Estimated by a model fitted to DFT

1. hexagonal Sr(10-10)/wurtzite CuI(10-10) interface: surrogate r2SCAN+rVV10 (remark: this method failed a lab check: work of separation) W_sep 1.1 J m⁻²
2. Ta2C(0001) with a Na(110) overlayer: surrogate r2SCAN+rVV10 (remark: this method has passed no lab check, and failed one on pairs that react) W_sep 1.4 J m⁻²
3. tetragonal Pd4S(100)/chalcopyrite CuBS2(103) interface: surrogate r2SCAN+rVV10 (remark: this method failed a lab check: work of separation) W_sep 1.7 J m⁻²
4. cubic NiAl(110)/tetragonal Ti4O5(100) interface: surrogate r2SCAN+rVV10 W_sep 2.4 J m⁻²
5. face-centered cubic Au(111)/rhombohedral LaAlO3(01-12) interface: surrogate r2SCAN+rVV10 (remark: this method failed a lab check: work of separation) W_sep 1 J m⁻²
6. γ-Ni(111)/tetragonal NbP(103) interface: surrogate r2SCAN+rVV10 W_sep 3.7 J m⁻²
7. P4/nmm InBi(001) on P4/mmm FePt(001): surrogate r2SCAN+rVV10 W_sep 2.1 J m⁻²
8. Pm-3m LaB6(111) on Fm-3m DyH2(111): surrogate r2SCAN+rVV10 W_sep 1.6 J m⁻²
9. MoC(10−11) with a Pt3Sn(111) overlayer: surrogate r2SCAN+rVV10 (remark: this method has passed no lab check, and failed one on pairs that react) W_sep 3.4 J m⁻²
10. orthorhombic Sr3P4(110)/cubic AlP(110) interface: surrogate r2SCAN+rVV10 W_sep 0.9 J m⁻²
11. face-centered cubic Al(100)/tetragonal Mo2N(001) interface: surrogate r2SCAN+rVV10 W_sep 2.8 J m⁻²
12. Pnma CoB(110) on Pm-3m NiAl(110): surrogate r2SCAN+rVV10 W_sep 4.2 J m⁻²
13. cubic Fe(100)/hexagonal InGaO3(0001) interface: surrogate r2SCAN+rVV10 (remark: this method failed a lab check: work of separation) W_sep 1.9 J m⁻²
14. cubic SrTl(100)/cubic LiCl(100) interface: surrogate r2SCAN+rVV10 (remark: this method failed a lab check: work of separation) W_sep 0.4 J m⁻²
15. cubic PbF2(110)/tetragonal CdSiAs2(101) interface: surrogate r2SCAN+rVV10 W_sep 0.4 J m⁻²
16. quartz-type GeO2(0001) with a Ca(111) overlayer: surrogate r2SCAN+rVV10 (remark: this method failed a lab check: a work of adhesion's change between two substrates) W_sep 1.7 J m⁻²
17. zinc blende-type BN(110) with a Ce(001) overlayer: surrogate r2SCAN+rVV10 (remark: this method failed its lab check) W_sep 1.9 J m⁻²
18. orthorhombic NiGe(001)/orthorhombic Cu3Ge(001) interface: surrogate r2SCAN+rVV10 W_sep 2.3 J m⁻²
19. 413 MAX phase AlTi4N3(0001)/monoclinic InTaO4(110) interface: surrogate r2SCAN+rVV10 (remark: this method failed a lab check: work of separation) W_sep 3.2 J m⁻²
20. orthorhombic Ir2Si(010)/cubic LaRh2(110) interface: surrogate r2SCAN+rVV10 W_sep 3.9 J m⁻²
21. orthorhombic BaMgF4(010)/hexagonal CaIn2P2(10-10) interface: surrogate r2SCAN+rVV10 W_sep 0.4 J m⁻²
22. hexagonal Dy(0001)/tetragonal KN3(100) interface: surrogate r2SCAN+rVV10 (remark: this method failed a lab check: work of separation) W_sep 1.2 J m⁻²
23. zinc blende-type BN(110) with an Os(0001) overlayer: surrogate r2SCAN+rVV10 (remark: this method failed its lab check) W_sep 2.3 J m⁻²
24. monoclinic Ba3As14(010)/monoclinic LaNbO4(110) interface: surrogate r2SCAN+rVV10 W_sep 0.4 J m⁻²
25. Pbcn W2C(101) on Fm-3m K2PtCl6(111): surrogate r2SCAN+rVV10 (remark: this method failed a lab check: work of separation) W_sep 1.8 J m⁻²
26. trigonal NiTe2(0001)/face-centered cubic Th(111) interface: surrogate r2SCAN+rVV10 W_sep 2 J m⁻²
27. P63/mmc Be(0001) on I-42m Ag2BaGeS4(001): surrogate r2SCAN+rVV10 (remark: this method failed a lab check: work of separation) W_sep 0.7 J m⁻²
28. monoclinic Hf2Te(001)/rhombohedral Ba3W2O9(11-20) interface: surrogate r2SCAN+rVV10 (remark: this method failed a lab check: work of separation) W_sep 0.8 J m⁻²
29. face-centered cubic Pb(111)/cubic C(111) interface: surrogate r2SCAN+rVV10 (remark: this method failed a lab check: work of separation) W_sep 2.4 J m⁻²
30. P63/mmc Dy(10-11) on I4/mcm CoSn2(101): surrogate r2SCAN+rVV10 W_sep 2.4 J m⁻²
31. tetragonal YB4(001)/tetragonal TaMoN(001) interface: surrogate r2SCAN+rVV10 W_sep 2.1 J m⁻²
32. tetragonal Sn(100)/orthorhombic SrN6(001) interface: surrogate r2SCAN+rVV10 (remark: this method failed a lab check: work of separation) W_sep 0.3 J m⁻²